Estimates for ideal, clean interfaces

Within surrogate r2SCAN+rVV10, Pnma PbBi2S4(001) on I4/mmm Sr3Ti2O7(001) is found to have a work of separation of 0.43 J/m².
Within surrogate r2SCAN+rVV10, P213 RhSi(100) on Cmcm ZrSi2(010) is found to have a work of separation of 3.15 J/m².
the calcium (001)/niobium nitride (001) (rock salt structure) interface was studied in surrogate r2SCAN+rVV10 (remark: this method has passed no lab check, and failed one on pairs that react), where its work of separation equals 1.35 J/m².
hexagonal hafnium (10-10) grown on rhombohedral cesium dichloroiodide (12-32) was studied in surrogate r2SCAN+rVV10 (remark: this method failed a lab check: work of separation), where its work of separation equals 2.53 J/m².